A fitted model's guesses for known or invented materials (not calculations)

[an ML model of a dielectric-dependent hybrid+SOC] β-(Al0.75In0.25)2O3/β-(Al0.25Ga0.75)2O3 heterojunction, strained to β-Al0.5In0.25Ga1.25O3 (010) (remark: this method failed a lab check): valence band offset ΔE_v (positive if lower in the second layer) = -0.33 eV
[ML-r2SCAN+D3] a-As15Sb3Ga82 (remark: a learned potential made the glass): per-atom formation energy = -0.46 eV per atom
[ML-r2SCAN] SrCa2Ga2 in C2/m, No. 12: shear elastic modulus = 15.6 GPa
[ML-r2SCAN] InNiPd in Pmma, No. 51: shear elastic modulus = 48.7 GPa
[ML-r2SCAN] film of crystalline CuZn on a-ZrO2 (remark: a learned potential made the glass): rigid work of separation = 0.85 J m-2
[ML-r2SCAN+rVV10 with HSE06 band edges] ZnTiO3(10−14) with a Mg(0001) overlayer: Schottky barrier Φ_n = 0.76 eV
[ML-r2SCAN+rVV10] non-crystalline 30.2La2O3-28.6Al2O3-27BaO-14.3SiO2 (mol%) (remark: a learned potential made the glass): mass per unit volume = 4.86 g cm⁻³
[ML-r2SCAN] CuAg2Au in F-43m, No. 216: intraband plasma frequency = 8.58 eV
[ML-HSEsol] Y2S3 in Cmc21, No. 36: ε_s = 15.4
[ML-r2SCAN+rVV10] non-crystalline Si47N27H26 (ρ = 1.986 g/cm³) (remark: a learned potential made the glass): energy of formation ΔE_f = -0.39 eV per atom
[ML-r2SCAN+U] ZnHo2NiO5 in Immm, (013) surface (remark: 4f levels left out): E_vac − E_VBM = 5.30 eV
[ML-r2SCAN+U] Cu4Si4SnPd3O14 in Pnnm, No. 58: estimated band gap = 0.94 eV